Approximate values from a learned model for materials that may not exist.

[ML-r2SCAN with HSE06 band edges] Ca3(BO3)2 (R-3c), Rh on B's site, in the growth that favours it most (remark: further charges may be stable): formation energy with Fermi level in mid gap = 2.00 eV
[an ML model of the study of a defect (r2SCAN, against HSE06's band edges)] ZnTiO3 (zinc metatitanate) (R-3), H_i defect (remark: further charges may be stable): defect's formation energy in mid-gap, under the growth that favours it = 0.40 eV
[ML-r2SCAN with HSE06 band edges] Si4AgHg2Te2AuO4 (P-1), Hg_Au defect, under the most favorable growth conditions for the defect (remark: further charges may be stable): formation energy with Fermi level in mid gap = 0.54 eV
[an ML model of the study of a defect (r2SCAN+rVV10, against HSE06's band edges)] Te (tellurium) (P3_121), Si_i defect (remark: further charges may be stable): defect's formation energy in mid-gap, under the growth that favours it = 2.23 eV
[ML-r2SCAN+rVV10 with HSE06 band edges] InSb2S4Cl (C2/m), Cr_In defect, under the most favorable growth conditions for the defect (remark: further charges may be stable): formation energy with Fermi level in mid gap = 0.58 eV
[an ML model of the study of a defect (r2SCAN, against HSE06's band edges)] ZnAlPSe (R3m), Si on Al's site (remark: further charges may be stable): defect's formation energy in mid-gap, under the growth that favours it = 0.33 eV
[ML-r2SCAN+rVV10 with HSE06 band edges] Y2MgTe4 (Fd-3m), Mg vacancy, in the growth that favours it most (remark: further charges may be stable): formation energy with Fermi level in mid gap = 1.39 eV
[ML-r2SCAN+rVV10 with HSE06 band edges] Cs4Tc6S13 (C2/c), Bi_S defect, under the most favorable growth conditions for the defect (remark: further charges may be stable): formation energy with Fermi level in mid gap = 1.44 eV
[ML-r2SCAN with HSE06 band edges] SrZr4(AsO4)6 (R-3), Hf on Zr's site, in the growth that favours it most (remark: further charges may be stable): formation energy with Fermi level in mid gap = 0.14 eV
[ML-r2SCAN with HSE06 band edges] Ga2SiSe (I-42d), S_Se defect, under the most favorable growth conditions for the defect (remark: further charges may be stable): formation energy with Fermi level in mid gap = 0.18 eV
[ML-r2SCAN+rVV10 with HSE06 band edges] K2Cd2Te3 (P4_12_12), P_Te defect, under the most favorable growth conditions for the defect (remark: further charges may be stable): formation energy with Fermi level in mid gap = 0.65 eV
[ML-r2SCAN with HSE06 band edges] Sr3Sc2O6 (I4/mmm), Ce_Sc defect, under the most favorable growth conditions for the defect (remark: further charges may be stable): formation energy with Fermi level in mid gap = -0.13 eV
[ML-r2SCAN with HSE06 band edges] MgZnO2 (R-3m), Mg_i defect, under the most favorable growth conditions for the defect (remark: further charges may be stable): formation energy with Fermi level in mid gap = 4.39 eV
[an ML model of the study of a defect (r2SCAN+rVV10, against HSE06's band edges)] Ga3AlGeSnAs4 (Cm), Vac_Ga defect (remark: further charges may be stable): defect's formation energy in mid-gap, under the growth that favours it = 2.04 eV
[ML-r2SCAN with HSE06 band edges] CuTi(PO4)2 (P2_1/m), Nb_O defect, under the most favorable growth conditions for the defect (remark: further charges may be stable): formation energy with Fermi level in mid gap = 5.42 eV
[an ML model of the study of a defect (r2SCAN, against HSE06's band edges)] MgTa2N3 (P6_3/mcm), H_i defect (remark: further charges may be stable): defect's formation energy in mid-gap, under the growth that favours it = 2.82 eV